Output of a DFT surrogate for real and hypothetical materials.

* CsCaYBr6 (P-31c): ML-r²SCAN + spin-orbit coupling spin splitting ΔE_VB 0.00 meV
* ZnGa2H2F6 (P-3m1): ML-r²SCAN + spin-orbit coupling spin splitting ΔE_VB 0.00 meV
* RbAsS3 (P2_1): ML-r²SCAN + spin-orbit coupling spin splitting ΔE_VB 14.88 meV
* KGaS2 (potassium thiogallate) (C2/c): ML-r²SCAN + spin-orbit coupling spin splitting ΔE_VB 0.00 meV
* In2SiF6 (P6_3mc): ML-r²SCAN + spin-orbit coupling spin splitting ΔE_VB 0.32 meV
* La5Lu4Mg3Zr3N15 (P-1): ML-r²SCAN + spin-orbit coupling spin splitting ΔE_VB 0.00 meV
* K2OsInH6 (P-3m1): ML-r²SCAN + spin-orbit coupling spin splitting ΔE_VB 0.00 meV
* C2Br6 (Pnma): ML-r²SCAN + spin-orbit coupling spin splitting ΔE_VB 0.00 meV
* Ca3In2(PO4)4 (P2_1/c): ML-r²SCAN + spin-orbit coupling spin splitting ΔE_VB 0.00 meV
* AgGaTeS (Cc): ML-r²SCAN + spin-orbit coupling spin splitting ΔE_VB 30.51 meV
* C27H29NO6S (P1): ML-r²SCAN + spin-orbit coupling spin splitting ΔE_VB 0.01 meV
* C22H30LaO4 (P-1): ML-r²SCAN + spin-orbit coupling spin splitting ΔE_VB 0.00 meV
* Tl2BMoAuO7 (I4/mmm): ML-r²SCAN + spin-orbit coupling spin splitting ΔE_VB 0.00 meV
* SrBe2H6 (C2/c): ML-r²SCAN + spin-orbit coupling spin splitting ΔE_VB 0.00 meV
* ReSi3P3 (Pm): ML-r²SCAN + spin-orbit coupling spin splitting ΔE_VB 18.33 meV
* LaSc2NbO8 (Cmmm): ML-r²SCAN + spin-orbit coupling spin splitting ΔE_VB 0.00 meV
* K3PO3Se (R3c): ML-r²SCAN + spin-orbit coupling spin splitting ΔE_VB 0.11 meV
* RbGaCl3 (P2_1/c): ML-r²SCAN + spin-orbit coupling spin splitting ΔE_VB 0.00 meV
* BiYO3 (Pnma): ML-r²SCAN + spin-orbit coupling spin splitting ΔE_VB 0.00 meV
* H4KLiGa2F12 (R-3m): ML-r²SCAN + spin-orbit coupling spin splitting ΔE_VB 0.00 meV
* Zn2Br3Cl (I4_1/amd): ML-r²SCAN + spin-orbit coupling spin splitting ΔE_VB 0.00 meV
* Cs8OBr3Cl3 (P4/nnc): ML-r²SCAN + spin-orbit coupling spin splitting ΔE_VB 0.00 meV
* BaClF5 (I4/mcm): ML-r²SCAN + spin-orbit coupling spin splitting ΔE_VB 0.00 meV
* Cd3BeS4 (Pmn21): ML-r²SCAN + spin-orbit coupling spin splitting ΔE_VB 0.00 meV
* Cs2Sr2Ag2GeCl12 (Pnma): ML-r²SCAN + spin-orbit coupling spin splitting ΔE_VB 0.00 meV
* C11H11CuNO7 (P-1): ML-r²SCAN + spin-orbit coupling spin splitting ΔE_VB 0.00 meV
* Li3Ca2NbN4 (C2/c): ML-r²SCAN + spin-orbit coupling spin splitting ΔE_VB 0.00 meV
* BeInGaTeS3 (P1): ML-r²SCAN + spin-orbit coupling spin splitting ΔE_VB 8.33 meV
* Sr2Li4Re2SiPb2O14 (P-1): ML-r²SCAN + spin-orbit coupling spin splitting ΔE_VB 0.00 meV
* C16H26O2Se2 (P-1): ML-r²SCAN + spin-orbit coupling spin splitting ΔE_VB 0.00 meV
* PbSnP2S6 (P2_1): ML-r²SCAN + spin-orbit coupling spin splitting ΔE_VB 3.77 meV
* CaAs2S4 (Cc): ML-r²SCAN + spin-orbit coupling spin splitting ΔE_VB 1.43 meV